{"compound": "Fe4InAl3", "space_group": "Pmmm", "system": "Al_In + In_Al antisite pair, charge: 0", "method": "ML-r2SCAN meta-GGA", "energy to exchange two nearby atoms [eV]": -0.12}
{"compound": "UZrO3Cl", "space_group": "C2/m", "method": "ML-r2SCAN meta-GGA", "hole mass [m_e]": 21.8}
{"compound": "CaGaAlS4", "space_group": "Cmcm", "method": "ML-r2SCAN meta-GGA", "remark": "without LO-TO splitting", "top optical phonon [cm-1]": 481}
{"compound": "Pu2Ti2O7", "space_group": "C2/m", "method": "ML-r2SCAN meta-GGA", "energy of formation [eV/atom]": -3.44}
{"compound": "Ca2Cr3O9(10-1) surface", "space_group": "P21", "method": "ML-r2SCAN meta-GGA", "surface energy [J/m2]": 0.60}
{"compound": "Ag2GdTiTe4(110) surface", "space_group": "I-4", "method": "ML-r2SCAN meta-GGA", "surface energy [J/m2]": 0.36}
{"compound": "CuZn(110) on ScPO4(100) (zircon structure)", "method": "ML-r²SCAN+rVV10 with HSE06 band edges", "electron barrier [eV]": 2.04}
{"compound": "amorphous Ge19Si19Zr62", "method": "ML-r²SCAN with HSE06's shift", "remark": "a learned potential made the glass; this method failed a lab check", "predicted Tauc gap [eV]": 2.85}
{"compound": "Ge/amorphous Sr0.6Hf0.4O1.4 interface", "method": "ML-r²SCAN with hybrid band edges", "remark": "a learned potential made the glass; this method failed a lab check", "electron barrier [eV]": 2.48}
{"compound": "Al3V/amorphous SiO2", "method": "ML-r2SCAN meta-GGA", "remark": "a learned potential made the glass", "unrelaxed work of separation [J/m²]": 0.64}
{"compound": "Al2B2SeTe3", "space_group": "C2", "system": "Se-site vacancy (V_Se)", "method": "ML-HSE06 hybrid DFT", "remark": "further charges may be stable", "transition level above valence band (0/-1) [eV]": 1.20}
{"compound": "ScNiPt2", "space_group": "P4/mmm", "method": "ML-r2SCAN meta-GGA", "plasma frequency [eV]": 4.33}